Estimates for ideal, clean interfaces

Compound	Method	Remark	Work of separation per unit area [J m-2]
niobium nitride (10-12) (P-6m2)/dititanium carbide (100) (Fd-3m) interface	ML-estimated r2SCAN+rVV10	-	4.19
TaMoN(001) (P4/nmm)/indium(001) (I4/mmm) interface	ML-estimated r2SCAN+rVV10	-	1.18
Y2BiO2(103) (I4/mmm)/tungsten diphosphide (111) (Cmc2_1) interface	ML-estimated r2SCAN+rVV10	-	1.54
I4/mmm Pt2Si(101) on P4/mmm TiAl(101)	ML-estimated r2SCAN+rVV10	-	3.41
HoTl(110) (Pm-3m)/RbSmS2(10-14) (R-3m) interface	ML-estimated r2SCAN+rVV10	this method failed a lab check: work of separation	1.1
zirconia(100) (Pca2_1)/CaMg2As2(0001) (P-3m1) interface	ML-estimated r2SCAN+rVV10	-	1.54
rhodium(III) sulfide (001) (Pbcn)/barium fluoride (110) (Fm-3m) interface	ML-estimated r2SCAN+rVV10	-	0.55
rubidium tetrafluoroaluminate (100) (P4/mbm)/indium antimonide (100) (F-43m) interface	ML-estimated r2SCAN+rVV10	-	0.4
cesium(110) (Im-3m)/TbMg(110) (Pm-3m) interface	ML-estimated r2SCAN+rVV10	-	0.33
potassium magnesium fluoride (110) (Pm-3m)/barium stannate (110) (Pm-3m) interface	ML-estimated r2SCAN+rVV10	-	2.25
Fd-3m LaNi2(111) on R-3m Ca2PI(0001)	ML-estimated r2SCAN+rVV10	this method failed a lab check: work of separation	0.55
molybdenum ditelluride (001) (P2_1/m)/copper(100) (Fm-3m) interface	ML-estimated r2SCAN+rVV10	-	1.23